Estimates for ideal, clean interfaces

crystal & theory & remark & work of separation [J m-2] \\
\hline
WC (10-11)/LaB$_6$ (111) interface & ML-predicted r²SCAN+rVV10 & - & 3.05 \\
Ac (111)/Yb (111) interface & ML-predicted r²SCAN+rVV10 & - & 1.49 \\
PdSe$_2$ (001)/RuSe$_2$ (100) interface & ML-predicted r²SCAN+rVV10 & - & 0.85 \\
Sc$_2$C (0001)/Ti$_3$AlN (100) interface & ML-predicted r²SCAN+rVV10 & - & 2.51 \\
TmTl (111)/Ag$_3$Sn (100) interface & ML-predicted r²SCAN+rVV10 & - & 1.81 \\
Mg (0001) on top of Ti-terminated TiB$_2$ (0001) (aluminium diboride type) & ML-predicted r²SCAN+rVV10 & this method has passed no lab check, and failed one on pairs that react & 2.74 \\
Ta (111)/Y$_2$C (0001) interface & ML-predicted r²SCAN+rVV10 & - & 2.51 \\
Al (111) on top of BaO-terminated BaSnO$_3$ (001) (cubic perovskite type) & ML-predicted r²SCAN+rVV10 & this method failed a lab check: a work of adhesion's change between two substrates & 1.07 \\